Estimated by a model fitted to DFT

The +1 state of Fe interstitial in ZnSe in F-43m (zinc-blende) was studied in ML-estimated r2SCAN, where its migration barrier equals 0.33 eV.
Within surrogate r2SCAN, Be_int in charge state 0 in C (diamond-cubic) is found to have a migration barrier of 1.74 eV.
Within ML-estimated r2SCAN, Ta on interstitial sites in charge state +3 in InGaZnO4 (ordered crystalline) is found to have a hopping barrier for long-range diffusion of 1.52 eV.
Interstitially diffusing Si, q = -2 in SnO (tetragonal) was studied in ML-predicted r2SCAN, where its migration energy equals 0.89 eV.